Estimates, from a fitted model

For each compound: ML-estimated Vickers hardness [GPa]; ML-estimated modulus of elasticity [GPa]; ML-estimated rigidity [GPa]
DyFeGe₂ is 4.3, 118, 45
Ti1.98Ge0.02CS is 7.6, 302, 130
V₃CrPd is 5.2, 194, 72
Sn₃Sc (Pm3̄m) is 0.9, 45.7, 17
SmPd₁₂B₆ is 8, 161, 59
SrAl₂Te₆Ge is 2.3, 35.9, 14
Ce2Mo2Ru0.24C2.76 is 9, 175, 67
SmCr₀.₈₆₀₇Ni₀.₀₄₅₃Si₃ is 8, 195, 80
Sb0.989Ir0.993Os0.01Pt0.009S0.993 is 13, 226, 90
SrN₀.₂Ga₀.₈ is 2.5, 58, 24
Tl2Si(SbS3)2 is 0.68, 30.4, 12
CuBi₁.₉₆Y₀.₀₄O₄ is 3.2, 72, 27
RhPt5 is 0.8, 194, 73
EuCu₂Si₀.₉₈Ge₁.₀₂ (I4/mmm) is 5.0, 125, 50
Eu₃Sc₂Fe₅O₁₅ is 10, 208, 78
Co₀.₁₈Mg₀.₈₂O is 10, 271, 110